{"compound": "NaLi₂Ac₂TcTe₂O₆", "space_group": "P4₂nm", "method": "ML-r²SCAN+rVV10", "estimated band gap [eV]": 0.27}
{"compound": "RbGaAgSnO₁₀", "space_group": "P3̄", "method": "ML-r²SCAN+rVV10", "ΔH_f [eV/atom]": -0.85}